Compound, Functional, Remark, Ideal work of separation [J/m²]
Ta3N5(110) with an Al(111) overlayer, ML-r2SCAN+rVV10, this method failed a lab check, 1.45
ZnTiO3(0001) with an Al(111) overlayer, ML-r2SCAN+rVV10, this method failed a lab check, 1.18
MoB(112) with an Al3Sc(111) overlayer, ML-r2SCAN+rVV10, this method failed a lab check, 3.25
BaO-ended BaTiO3(001) with a Nb(110) overlayer, ML-r2SCAN+rVV10, this method failed a lab check, 1.03
YB2(10−11) with a CoAl(110) overlayer, ML-r2SCAN+rVV10, this method failed a lab check, 2.99
WSi2(110) with a CuPd(110) overlayer, ML-r2SCAN+rVV10, this method failed a lab check, 3.90
IrSi(011) with an AgMg(110) overlayer, ML-r2SCAN+rVV10, this method failed a lab check, 2.46
Zr(0001) on Hf-ended SrHfO3(101) (orthorhombic perovskite structure), ML-r2SCAN+rVV10, this method failed a lab check, 2.02
SnO2(110) with a Pb(111) overlayer, ML-r2SCAN+rVV10, this method failed a lab check, 1.06
α-cristobalite-type SiO2(001) with a CuZn(110) overlayer, ML-r2SCAN+rVV10, this method failed a lab check, 1.56
YAlO3(001) with a Na(110) overlayer, ML-r2SCAN+rVV10, this method failed a lab check, 0.75
ZnO(11−20) with a Ga(010) overlayer, ML-r2SCAN+rVV10, this method failed a lab check, 1.32